Surrogate-model predictions for real and hypothetical materials (not simulated directly).

With ML-r2SCAN with HSE06's shift, we obtain for P12.7Si12.1B3.5Zr3.5O68.2 glass (remark: a learned potential made the glass; this method failed a lab check) a predicted Tauc gap energy E_T of 6.10 eV.